At the ML-DFT (r2SCAN) level, amorphous As65Ga28Zn7 oxide (remark: a learned potential made the glass) shows a low-frequency dielectric constant of 8.6.
According to ML-RPBE, the (100) surface of VMo6S8 (P1) has an energy of carbon adsorption with the revised Perdew–Burke–Ernzerhof (RPBE) functional of 3.06 eV.
According to an ML model of a learned potential, glassy TaSiLaON (20.4 at.% Ta, 9.7 at.% Si, 3.3 at.% La, 48.6 at.% O and 18 at.% N) has a ρ_mass of 6.09 g/cm^3.
At the ML-DFT (PBEsol) level, the (1 1 0) surface of Cu4NiPd3Pt (Pmmn, orthorhombic) shows a surface energy of 1.86 J m-2.
According to ML-hybrid DFT (HSE06), nitrogen on the selenium site (NSe) in Sr2Zn2O2SeS (P3m1, trigonal) (remark: further charges may be stable) has an acceptor ionization energy (0/-) of 0.99 eV.
According to ML-DFT (r2SCAN), largely disordered Be3Pt on amorphous Al2O3 (remark: a learned potential made the glass; this method failed a lab check) has an effective workfunction Φ_eff of 4.16 eV.
According to ML-DD-RSH-CAM, a nitrogen-on-phosphorus antisite defect (NP) in Zn2Al2PN5 (P21, monoclinic) (remark: further charges may be stable) has an acceptor ionization energy (0/-) of 3.17 eV.
At the ML-DFT (r2SCAN) level, a single chromium impurity atom in Hf (I41/amd, tetragonal) shows an E_sol relative to the pure solute element of 0.74 eV.
At the ML-DFT (r2SCAN) level, a largely disordered La3Ru gate on a-Al2O3 (remark: a learned potential made the glass) shows a work per unit area to separate the interface without relaxation of 3.56 J m-2.
According to ML-HSE06 + SOC, CdMgSe (Cd fraction 0.125)/AlAsSb (Sb fraction 0.875) grown on InP(001) (remark: this method failed a lab check) has a valence band offset Ev(first layer) − Ev(second layer) of -2.16 eV.
According to an ML model of a dielectric-dependent hybrid + SOC, K0.5Ag0.5NbO3/KTa0.25Nb0.75O3 grown on Sr0.5Pb0.5Hf0.75Sn0.25O3(001) (remark: this method failed a lab check) has a conduction band offset Ec(second layer) − Ec(first layer) of 0.00 eV.
At the ML-DFT (r2SCAN) level, the (01-18) surface of B2V5N3 (R-3m, rhombohedral) shows a surface energy of 2.22 J m-2.
At the ML-DFT (r2SCAN) level, SrK6F8 (R-3, rhombohedral) shows a total (electronic + ionic) dielectric constant of 5.95.
According to ML-r2SCAN+rVV10, the (11-20) surface of Y3Ag3SnS8 (R-3m, rhombohedral) has a valence band maximum below the vacuum level of 5.58 eV.
At the ML-DFT (r2SCAN) level, PrGdO3 (Pnma, orthorhombic) shows a total (electronic + ionic) dielectric constant of 33.5.
At the ML-hybrid DFT (HSE06) level, K2Ni(SnO3)2·4H2O (P21/c, monoclinic) shows a high-frequency dielectric constant ε∞ of 2.76.